Estimates, from a fitted model

# ML-estimated formation enthalpy [eV/atom]; ML-estimated Debye temperature [kelvin]; ML-estimated thermal conductivity [W/(m K)]; ML-estimated elastic modulus [GPa]; ML-estimated volume per atom [Å³]
SrMnGeS4 = -1.23 276 1.50 53 23.8
RbSe2 = -0.74 144 0.65 18.9 33.9
ordered CdI0.5Br1.5 = -0.99 140 0.85 24.6 30.7
NH4Fe(SeO4)2 = -0.94 320 1.68 44.4 11.35
CdAu0.16Ga1.84O4 = -1.91 407 5.3 149 11.65
PPt3 = -0.37 204 11.3 134 14.71
Lu(BO2)3 = -3.04 603 8.4 207 9.56
HfFe = -0.29 365 57 239 15.66
Li2Sm = 0.00 197 13.6 19.7 26.1
SeAl2 = -0.50 341 22.7 75 20.8
Tm2Sb = -0.96 226 8.9 101 26.5
GaNiIr4Pd = -0.19 317 28.0 279 13.82
Pd5Si = -0.41 292 30.8 161 14.40
PdTe0.79Bi0.21 = -0.40 183 13.2 67 21.3
Hf2Pd7 = -0.83 318 46.1 233 15.40
ordered Ba0.75Ca0.25Cl2 = -2.91 217 1.05 35.5 29.3
Cs4HoHg2SeI9 = -1.31 99.0 0.274 16.6 44.2
In2Ru = -0.15 315 4.33 160 18.75
NbCu3Cl4F7 = -1.87 229 1.41 35.5 16.85
BaWO3 = -2.59 410 42.8 230 13.35
K3TeO3N = -1.32 231 0.97 31.2 20.0
Cl4Os = -0.57 147 2.61 21.5 24.5
Ce2GaLi9 = -0.10 234 9.9 20.5 22.7
DyFeS3 = -1.45 303 1.67 98 19.12
CrTi2O6 = -2.91 672 4.97 261 10.26
Ag2Hg7 = -0.03 93.3 33.0 23.7 21.8
lutetium monogermanide (LuGe) (No. 63) = -0.89 291 21.5 153 21.1
La1.85Pr0.15NiO4.13 = -3.03 391 2.37 168 13.45
PrDyO3 = -3.81 397 2.04 178 14.85
Nb0.9418W0.0392B2 = -0.73 836 83 540 8.95
Na3Eu2Hg4Rh = -0.36 138 16.9 33.6 26.7
NaAg = 0.01 173 100 23.2 22.9